Crystal, Symmetry, System, Method, Remark, Result
La2Pd2Ag, P4/mbm, "Ag and Pd on each other's sites, charge: 0", ML-r²SCAN, -, energy cost of swapping two nearby atoms 0.38 eV
Na2HoO2F, "P-3m1, No. 164", -, ML-r²SCAN, -, shear elastic modulus 49.0 GPa
glassy S48Te23Ge15Ga14, -, -, ML-r²SCAN, a learned potential made the glass, total dielectric constant (electronic + ionic) 13.6
Ba2MgAsN, P21/m, "(10-1) surface, from the bulk band edges", ML-r2SCAN+rVV10, -, valence band maximum below the vacuum level 2.64 eV
amorphous W59Ba41 oxynitride with 49% N, -, -, ML-r²SCAN, a learned potential made the glass, total dielectric constant (electronic + ionic) 13.6
YGa2/GaP(001) Schottky junction, -, -, ML-r2SCAN with HSE06 band edges, this method failed a lab check, Φ_Bn 0.96 eV
Mg5Sn2Ge3N10, "Pna2_1, No. 33", -, ML-r²SCAN, -, ε(0) 9.0
Hf4Zr3Ti2Al3C6, "Cmcm, No. 63", -, ML-r²SCAN, -, shear elastic modulus 120 GPa
Ge3Al13, "Amm2, No. 38", -, ML-r²SCAN, -, bulk modulus B_0 86 GPa
amorphous SiO2–HfO2 dielectric stack whose Ta–W–O interlayer contains 3.6×10¹⁴ cations per square centimetre (50% Ta and 50% W), -, -, ML-r²SCAN, a learned potential made the glass; this method failed a lab check; the HfO2 is largely crystalline, threshold voltage shift -0.231 V
SrIrF6(11-20), "R-3, No. 148", -, ML-RPBE, -, DFT (RPBE) adsorption energy for O* 2.55 eV
Ba2Ag2CuO2Se2, "I4/mmm, No. 139", "Ag hopping between interstitial positions, ion charge: 1, path: the easiest", ML-r2SCAN on a learned potential's paths, -, migration barrier 0.02 eV
Zr6TiMoO17, "P-1, No. 2", -, ML-r2SCANh, -, predicted band-gap energy 3.57 eV
Sr2SiO4, "Imma, No. 74", -, ML-r²SCAN, -, electron effective mass m* 0.48 m0
CaGa2RuO7, "C2, No. 5", -, ML-PBEsol+U, -, electronic dielectric constant 6.98
PbPO3F, "P2_1/c, No. 14", "F-site vacancy (VF), defect formation energy minimized over growth conditions", ML-r2SCAN+rVV10 with HSE06 band edges, further charges may be stable, formation energy ΔE_f with the Fermi level at the center of the bandgap 0.58 eV
interface of HgxCd1−xTe (x = 0.4375) with Hg0.6875Cd0.125Mg0.1875S0.0625Te0.9375 on a (001) CdTe substrate, -, -, ML-HSE06 + SOC, this method failed a lab check, ΔE_c (Hg0.6875Cd0.125Mg0.1875S0.0625Te0.9375 relative to Hg0.4375Cd0.5625Te) -0.17 eV
ZrO2(111) (baddeleyite structure)–Al(001) interface, -, -, ML-r2SCAN+rVV10, this method failed a lab check, ideal work of separation 1.01 J/m2
Na/AlGaN2(0001) Schottky junction, -, -, ML-r²SCAN, -, interface energy 1.22 J/m2
FeSi2P3, "Imm2, No. 44", "neutral Fe-site vacancy (VFe), under iron-rich conditions", ML-r²SCAN, -, formation enthalpy 1.98 eV
"TiPdGe on Si(111), with segregated Ge", -, -, ML-r2SCAN with HSE06 band edges, this method failed a lab check, Φ_Bn 0.43 eV
WGa5Sn(001), "P4/nmm, No. 129", -, ML-r²SCAN, -, workfunction 4.43 eV
MgAl2SiP4, Pmn21, Mg vacancy, ML-HSE, further charges may be stable, E(1+/0) - E_VBM 0.53 eV
glassy La0.92Sc0.08O1.11N0.26, -, -, ML-r2SCAN with HSE06's shift, a learned potential made the glass; this method failed a lab check, predicted optical gap E_opt from Tauc extrapolation 3.07 eV